Machine-learning estimates, not calculations

Task: estimate the ML-r²SCAN+rVV10 result for YSi(010) on top of hexagonal C(0001).
Answer: separation work 0.87 J/m2

Q: What does ML-r²SCAN+rVV10 give for Ru(0001) on MoB(110) (α-MoB structure) (remark: this method has passed no lab check, and failed one on pairs that react)?
A: The ideal work of separation (W_sep) is 4.7 J/m2.

Task: estimate the ML-r²SCAN+rVV10 result for NiSi2(110) on top of Si(110) (remark: this method failed a lab check: work of separation).
Answer: separation work 2.52 J/m2

Q: What does ML-r²SCAN+rVV10 give for Nb5Ge3(110) on top of Cu2SnTe3(121)?
A: The separation work is 2.68 J/m2.

Q: What does ML-r²SCAN+rVV10 give for Fm-3m NiSi2(110) on I4/mcm Ir3Si(101)?
A: The separation work is 3.92 J/m2.

Q: What does ML-r²SCAN+rVV10 give for Ta2B(001) on top of Ag2F(10-10)?
A: The separation work is 3.37 J/m2.

Task: estimate the ML-r²SCAN+rVV10 result for Pm-3m Pd3Sn(111) on Fm-3m K2Te(111) (remark: this method failed a lab check: work of separation).
Answer: separation work 0.69 J/m2

Task: estimate the ML-r²SCAN+rVV10 result for Bi2Al4O9(100) on top of NaCl(110).
Answer: separation work 0.53 J/m2

Q: What does ML-r²SCAN+rVV10 give for Sr3BiN(110) on top of Ba2PbO4(001)?
A: The separation work is 1.09 J/m2.

Task: estimate the ML-r²SCAN+rVV10 result for B13C2(0001) on top of monoclinic MoO2(100).
Answer: separation work 3.34 J/m2

Task: estimate the ML-r²SCAN+rVV10 result for Im-3m Li(110) on Cmcm NiB(010).
Answer: separation work 2.4 J/m2

Task: estimate the ML-r²SCAN+rVV10 result for V6C5(0001) on top of cubic GeTe(100) (remark: this method failed a lab check: work of separation).
Answer: separation work 1.85 J/m2